Surrogate-model predictions

[surrogate hybrid DFT (HSE06)] 4H-silicon carbide in No. 186, Mg(Si)–B(Si) complex: binding energy (positive if they attract) (B_Si(-1) + Mg_Si(0) → B_Si–Mg_Si(-1)) = 0.49 eV
[estimated hybrid DFT (HSE06)] HfO2 in Pca21, Mg on Hf's site next to Ni on Hf's site: binding energy (positive if they attract) (between neutral defects) = 1.36 eV